Note: every value here is a machine-learned estimate of the named method's result; none was calculated or measured. Some random noise has been added.

Here the dopant segregation energy for Te substituting for Si located at the Si(001)/Ti<sub>3</sub>Sb boundary (remark: an idealized interface) is given by estimated r2SCAN as -1.8 eV.
[estimated r2SCAN] The separation energy per unit area (after relaxation, impurity kept on the side that minimizes the energy) for the Ag(001)/Ti<sub>2</sub>N(101) (anti-rutile structure) interface after the addition of 4.7e14 B atoms per square centimetre (remark: not checked against measurements) is about 2.20 J/m2.
Turning to the Au(001)/W<sub>2</sub>C(101) (ζ-Fe2N structure) interface after the addition of 10.6 B atoms per square nanometre (remark: this method has passed no lab check, and failed one on pairs that react), the estimated r²SCAN+rVV10 relaxed adhesion energy (work per area to split the interface, minimized over which surface keeps the impurity) amounts to 1.88 J/m2.
System: Sb on Hf's site next to Sn on Hf's site in HfSiO4 (I41/amd); functional: estimated HSE06; association energy for neutral pair from neutral constituents (isolated defects minus complex): about 0.78 eV.
The estimated HSE06 association energy (energy released on pairing) for neutral defects for the Se–Ag complex (Se(O)–Ag(i)) in rhombohedral perovskite LaAlO3 is 0.22 eV.
Estimated binding energy for neutral pair from neutral constituents (positive means attraction) for a pair made of Y on a lattice site and vanadium on a lattice site in Si (estimated HSE06): 3.45 eV.
Estimated r2SCAN puts the best-site segregation energy for VRh<sub>3</sub> on SiGe(001) with substitutional S on the Si site at the interface (remark: an idealized interface) at -1.8 eV.
Our estimated r2SCAN estimate of the relaxed work of separation (cost per unit area of detaching the film, with the impurity on the more favourable face) for the interface between Cu(111) and LiNbO<sub>3</sub>(11-20) (lithium niobate structure) containing an amount of B equivalent to 0.20 ML (remark: not checked against measurements) is 1.09 J/m2.
Turning to Hf on Si's site next to Re on Si's site in diamond cubic Si (Fd-3m), the estimated HSE06 E_b for neutral pair from neutral constituents (energy released on pairing) amounts to 1.8 eV.
Within the estimated r2SCAN approximation, the segregation energy (best interface site versus semiconductor bulk, negative values favour pile-up) for the Ca/Si(111) heterointerface hosting substitutional Bi (remark: an idealized interface) takes the value -1.2 eV.
According to estimated HSE06, the association energy (neutral pair from neutral constituents, > 0 is attractive) for Zn on Ge's site next to interstitial B in zinc-blende SiGe (F-43m, an ordered alloy) equals about 2.8 eV.
Result for a vacancy of Zr next to vanadium on Zr's site in ZrSiO4 (I41/amd), estimated HSE06 level, E_bind (energy cost of separating the pair) for neutral pair from neutral constituents: 4.4 eV.
The short answer is that the estimated HSE06 E_bind (neutral defects, energy released on pairing) for a pair made of an arsenic substitutional and a nitrogen interstitial in Ge is about 1.0 eV.
Evaluating the E_bind for neutral pair from neutral constituents (positive means attraction) for the complex formed by an Al-on-Si substitution and a Ca-on-N substitution in sinoite (disilicon dinitride oxide) with estimated HSE06 gives 2.09 eV.
If you need the binding energy (positive if they attract) (between neutral defects) for a Si$_{S}$-Cu$_{Mo}$ pair in 2H-molybdenum disulfide, estimated HSE06 gives 1.2 eV.
Density functional theory with estimated HSE06 puts the sequential binding energy (energy with which the preformed neutral cluster holds one further neutral interstitial) for the Li interstitial held at the C3V complex in diamond-cubic Ge (Fd-3m) at 3.1 eV.
Entry for V(110) on Ti<sub>5</sub>Si<sub>3</sub>(10-10) (Mn5Si3 structure) with a sheet density of 5.3e14 F atoms per cm² between them (remark: this method has passed no lab check, and failed one on pairs that react): estimated r²SCAN+rVV10 work of separation = 2.71 J/m2.
Evaluating the E_b for neutral defects (positive means attraction) for a platinum-on-silicon substitution complexed with a beryllium-on-germanium substitution (Pt_Si–Be_Ge) in zinc-blende Si0.5Ge0.5 (ordered alloy structure) with estimated HSE06 gives 0.6 eV.
